Estimates, from a fitted model

# ML-estimated band gap [electron volts]; ML-estimated heat conductivity [W/(m K)]; ML-estimated average atomic volume [Å³ per atom]
B3 Cs1 O7 Pd2: 2.22, 4.7, 14.36
Pb₀.₉₅Cd₀.₀₅Te: 0.34, 1.6, 33.2
CsCu0.99Se0.01: 2.30, 3.4, 42.2
Be0.48Hg0.52S: 2.47, 1.6, 18.91
As4 In6 Se18 Zn3: 1.75, 0.9, 26.4
In1 Ir3 La4 Sb1 Se15: 0.90, 0.71, 24.5
Ca₀.₁H₃Tm₀.₉ (P3̄c1): 2.59, 3.7, 9.31
Au1 Na1 S3 Sn1: 2.23, 0.8, 24.4
Ba2 O15 P2 Se3: 5.23, 1.8, 14.42
Sn₀.₀₅Pb₀.₈₄Se₀.₉₅S₀.₁₆: 0.43, 0.53, 28.4
Cu₂Pb₀.₆₆Si₀.₃₄S₃: 1.04, 1.1, 19.71
O8 P2 Rb1 W1: 2.05, 3.2, 14.95
Al₂S₀.₂Se₂.₈: 3.17, 1.6, 24.7
Zn₀.₈₈Cd₀.₁₂Te: 2.17, 4.1, 28.7
K₀.₃₅₇Cu₀.₀₆₃Bi₂Te₃: 0.28, 0.78, 34.1
Cd₃S₀.₀₄O₁.₉₆Se: 1.57, 3.5, 19.04